Surrogate-model predictions

Compound, Symmetry, System, Theory, Remark, 0/-1 charge-state transition energy above the VBM [eV]
monoclinic ZrO2, P21/c, complex of calcium replacing a zirconium atom and lithium on the zirconium site, surrogate HSE06, shallow levels aren't counted, 1.05